AgGaCr2O8·2H2O [P-1], Rh on Ag's site; ML-HSE06 (remark: further charges may be stable); ε(0/1-) − E_v 2.63 eV
SiC [R3m], Ni on Si's site; ML-r2SCAN with HSE06 band edges (remark: further charges may be stable); ε(0/1-) − E_v 1.37 eV
SrGa2Sb2O7 [No. 155], Al_Sb; ML-r2SCAN with HSE06 band edges (remark: further charges may be stable); ε(0/1-) − E_v 4.00 eV
KNa2CuBr4 [Cmcm], Na vacancy; ML-r2SCAN+rVV10 with HSE06 band edges (remark: further charges may be stable); ε(0/1-) − E_v 1.06 eV
LuCd2SbO6 [No. 146], Cd_Sb; ML-r2SCAN with HSE06 band edges (remark: further charges may be stable); ε(0/1-) − E_v 1.05 eV
Mg2Al4Si5O18 [Cccm], Mg on Al's site; ML-HSE06 (remark: further charges may be stable); ε(0/1-) − E_v 0.91 eV
K3Er2IrS6 [C2/m], Ir vacancy; ML-DD-RSH-CAM (remark: further charges may be stable; 4f levels left out); ε(0/1-) − E_v 1.09 eV
SrB2Se4 [Cccm], Ta on Se's site; ML-HSE06 (remark: further charges may be stable); ε(0/1-) − E_v 2.16 eV
magnesium carbonate [No. 167], F_O; ML-HSE06 (remark: further charges may be stable); ε(0/1-) − E_v 5.12 eV
lithium orthoniobate [No. 15], Nb_Li; ML-DD-RSH-CAM (remark: further charges may be stable); ε(0/1-) − E_v 5.64 eV
LiTaF6 [R-3], S on F's site; ML-DD-RSH-CAM (remark: further charges may be stable); ε(0/1-) − E_v 8.33 eV
CdSnP2 [I-42d], interstitial Sn; ML-HSE06 (remark: further charges may be stable); ε(0/1-) − E_v 1.40 eV
YBO2Te [No. 36], Te_O; ML-r2SCAN with HSE06 band edges (remark: further charges may be stable); ε(0/1-) − E_v 2.30 eV
CdSnAsP [No. 24], Cu_Cd; ML-DD-RSH-CAM (remark: further charges may be stable); ε(0/1-) − E_v 0.14 eV
strontium cyanamide [No. 166], Co_Sr; ML-HSE06 (remark: further charges may be stable); ε(0/1-) − E_v 3.12 eV
Ba3Si4Te [Pnma], interstitial Si; ML-r2SCAN+rVV10 with HSE06 band edges (remark: further charges may be stable); ε(0/1-) − E_v 1.25 eV
BaSe2 [C2/c], As on Se's site; ML-HSE06 (remark: further charges may be stable); ε(0/1-) − E_v 1.19 eV
strontium orthogermanate [No. 14], C_O; ML-r2SCAN with HSE06 band edges (remark: further charges may be stable); ε(0/1-) − E_v 3.61 eV
Zr2Pt2GaSb [No. 122], Si_Sb; ML-r2SCAN with HSE06 band edges (remark: further charges may be stable); ε(0/1-) − E_v 0.03 eV
BeCaO2 [No. 166], Pd_Ca; ML-r2SCAN with HSE06 band edges (remark: further charges may be stable); ε(0/1-) − E_v 4.01 eV
KRbAu2S4 [No. 164], Mg_Rb; ML-r2SCAN with HSE06 band edges (remark: further charges may be stable); ε(0/1-) − E_v 1.89 eV
Ta4Co5As5 [No. 82], O_As; ML-HSE06 (remark: further charges may be stable); ε(0/1-) − E_v 1.03 eV
CaIn2Se4 [No. 66], Se_Ca; ML-r2SCAN+rVV10 with HSE06 band edges (remark: further charges may be stable); ε(0/1-) − E_v 1.50 eV
BaVSe4 [No. 14], Se_Ba; ML-HSE06 (remark: further charges may be stable); ε(0/1-) − E_v 1.08 eV